Predictions of a model fitted to DFT for real and hypothetical materials (not calculations).

When Rb3CaLa3Cd2Br12Cl6 [I4/m] is calculated with ML-r²SCAN and r²SCAN+rVV10, the static k value is 8.4.
When Li2AlInSe4 [I-4m2] is calculated with ML-r²SCAN+U, with HSE06's ε∞, the static k value is 9.6.
When Zn3(PO4)2 [P2_1/c] is calculated with ML-r²SCAN+U and HSE06, the static k value is 9.0.
We ran ML-PBE0 on Y24Cu7TiO48 [P1] and found that its static k value is 16.8.
When CoHfS3 [Pnma] is calculated with ML-r²SCAN and r²SCAN+rVV10, the static k value is 19.3.
We ran ML-r2SCAN meta-GGA on BaIn2As2O7 [P-42_1m] and found that its static k value is 10.7.
When LiBa4MnW2O12 [P4/mmm] is calculated with ML-r²SCAN+U, the static k value is 33.8.
When Sb4SnSe7 [P-3m1] is calculated with ML-r²SCAN and r²SCAN+rVV10, the static k value is 165.
We ran ML-r2SCAN meta-GGA on SrAlSbO [P63mc] and found that its static k value is 11.8.
We ran ML-r²SCANh on BiVSiO6 [P-6c2] and found that its static k value is 40.7.
We ran ML-r²SCAN+U and HSE06 on Ca2CuTe4O10Ga2 [P-1] and found that its static k value is 11.8.
When NaMnP [P4/nmm] is calculated with ML-r²SCAN+rVV10 and HSE06, the static k value is 11.6.
When CaCeO3 [R-3] is calculated with ML-r2SCAN meta-GGA, the static k value is 16.7.
When Sr2CdTeO6 [P21/c] is calculated with ML-r2SCAN meta-GGA, the static k value is 14.4.
We ran ML-r²SCAN and PBEsol+U on SbCrSe3 [Pnma] and found that its static k value is 34.9.
When CsCrAs2O7 [P21/c] is calculated with ML-r²SCAN and HSE06, the static k value is 7.7.
When Ce2ThCuSbH2S6 [P-1] is calculated with ML-r2SCAN meta-GGA, the static k value is 24.3.
We ran ML-r2SCAN meta-GGA on Sc2Cr3O12 [R-3] and found that its static k value is 10.0.
When HFeCr2O7 [P-1] is calculated with ML-r²SCAN+U and HSE06, the static k value is 11.1.
We ran ML-r²SCAN and HSE06 on Na32Mn7HfO32 [P1] and found that its static k value is 8.2.
We ran ML-r2SCAN meta-GGA on Ca2BN2H [Pnma] and found that its static k value is 10.5.
We ran ML-PBEsol+U on Hf2SiO6 [P312] and found that its static k value is 18.9.
When ZrP2O7 [R-3] is calculated with ML-r²SCAN+U+rVV10, the static k value is 7.8.
When TaON [P2_1/c] is calculated with ML-HSE06 hybrid DFT, the static k value is 23.9.